According to ML-r2SCAN, orthorhombic Sr3Y2Ga3N7 (strontium yttrium gallium nitride) (Pmc2_1) has a modulus of elasticity in shear of 59 GPa.
According to ML-r2SCAN, orthorhombic SrCaPdSn intermetallic (Amm2) has a modulus of elasticity in shear of 16.5 GPa.
According to ML-r2SCAN, orthorhombic NbCrGa intermetallic (Amm2) has a modulus of elasticity in shear of 94 GPa.
At the ML-r2SCAN level, tetragonal Mg7In3Cu16Pd7 intermetallic (I4mm) shows a modulus of elasticity in shear of 37.7 GPa.
At the ML-r2SCAN+rVV10 level, tetragonal Nd2Tl14InHg4Os2 (P4/mbm) shows a modulus of elasticity in shear of 14.6 GPa.
According to ML-r2SCAN, trigonal Tl4Cu6Se5 (thallium copper selenide) (P31m) has a modulus of elasticity in shear of 10.7 GPa.
At the ML-r2SCAN level, trigonal BaSr3Al4 intermetallic (P-3m1) shows a modulus of elasticity in shear of 16.8 GPa.
According to ML-r2SCAN, orthorhombic W2NiCu intermetallic (Pbcm) has a modulus of elasticity in shear of 103 GPa.